cubic barium stannate (100) on top of hexagonal gallium nitride (10-10) by ML-r2SCAN+rVV10 with HSE06 band edges → Ev(BaSnO3) - Ev(GaN) -1.21 eV
cubic Ca3SnO(110) on top of tetragonal krypton difluoride (101) by ML-r2SCAN+rVV10 with HSE06 band edges → Ev(Ca3SnO) - Ev(KrF2) 3.59 eV
Fddd RuAl2(001) on R-3c LaAlO3(01-12) by ML-r2SCAN+rVV10 with HSE06 band edges → Ev(RuAl2) - Ev(LaAlO3) 3.23 eV
cubic yttrium dititanate (100) on top of MoSi2-type OsAl2(001) by ML-r2SCAN+rVV10 with HSE06 band edges → Ev(Y2Ti2O7) - Ev(OsAl2) -3.55 eV
silica(001) (I-42d) on top of cubic magnesium germanide (110) by ML-r2SCAN+rVV10 with HSE06 band edges → Ev(SiO2) - Ev(Mg2Ge) -5.35 eV
half-Heusler TaRuSb(100) on top of monoclinic lithium orthotantalate (001) by ML-r2SCAN+rVV10 with HSE06 band edges → Ev(TaRuSb) - Ev(Li3TaO4) 3.75 eV
rock-salt potassium fluoride (100) on top of trigonal lanthanum oxide (0001) by ML-r2SCAN+rVV10 with HSE06 band edges → Ev(KF) - Ev(La2O3) -2.88 eV
orthorhombic cesium peroxide (011) on top of cubic indium phosphide (110) by ML-r2SCAN+rVV10 with HSE06 band edges → Ev(CsO) - Ev(InP) 0.89 eV